Estimates, from a fitted model

# ML-estimated fundamental gap [eV]; ML-estimated enthalpy of formation ΔH_f [eV/atom]
Mg3SnSb2Se8: 1.24 -0.78
Ag6AsS5Cl: 1.48 -0.20
NaLiSi4S9: 3.68 -0.99
Ga2Ag2SiS6: 3.07 -0.72
Nd4Al5S13: 2.69 -1.85
orthorhombic La3AlS6 (Cmc21): 3.00 -2.22
AgSb(SO4)2: 3.79 -1.34
Mn2BN2Cl: 3.05 -0.95